Estimated by a model fitted to DFT

Calculations on the K_i defect and the F_i defect side by side in α-quartz SiO2 with ML-HSE06 yield a fixed-charge binding energy (q = +1) of 0.4 eV.

Calculations on a H_i interstitial beside Sr replacing a B atom in bulk hexagonal BN with ML-predicted HSE06 yield a fixed-charge binding energy for Sr_B(-1) + H_i(+1) → Sr_B–H_i(0) of 3.75 eV.

With ML-estimated HSE06, we obtain for the nearest-neighbour pair of one Re atom in place of a host Si atom and Al substituting for Si in ZrSiO4 (I41/amd) a stabilization energy of the pair in Al_Si(-1) + Re_Si(+1) → Al_Si–Re_Si(0) of 0.35 eV.

Calculations on a complex of Ge occupying one Si site and the C_Si substitutional defect at nearest-neighbour separation in 3C-SiC (F-43m) with ML-HSE06 yield a charge-conserving binding energy for C_Si(0) + Ge_Si(0) → C_Si–Ge_Si(0) of 0.02 eV.